Estimated by a model fitted to DFT

1. Im-3m Ta(110) on P213 RuGe(100): ML-r2SCAN+rVV10 (remark: this method failed a lab check: work of separation) work of separation W_sep 4.47 J/m^2
2. Nb4N5(001) [I4/m] deposited on YN(100) [Fm-3m]: ML-r2SCAN+rVV10 (remark: this method failed a lab check: work of separation) work of separation W_sep 1.99 J/m^2
3. HfMo2(100) [Fd-3m] deposited on Cu3TaS4(110) [P-43m]: ML-r2SCAN+rVV10 (remark: this method failed a lab check: work of separation) work of separation W_sep 2.55 J/m^2
4. FeSn(0001) [P6/mmm] deposited on SrGeTeO6(11-20) [P312]: ML-r2SCAN+rVV10 (remark: this method failed a lab check: work of separation) work of separation W_sep 2.49 J/m^2